Estimates, from a fitted model

ML-estimated bulk modulus B [GPa]
CoIr3, 310
LaTi10, 87
Ca6Mg5O15, 116
monoclinic HfYBr [C2/m], 52
Al4Y2O9, 188
Gd2Ge3C3Mo4, 162
orthorhombic Au2Se3 [Fdd2], 31.3
Ti5Ca2As6O27, 90
orthorhombic Be4Ti2O9H2 [Cmc21], 83
Nb0.9Ni1.1 [Pm-3m], 206
Ir0.41Ru0.59, 325
Rb11O3, 6.0
CaZr2N2O2, 178
FeGdSi3, 118
hexagonal Ir2Ti [P6222], 274
S3Ir0.12Ga0.88, 25.3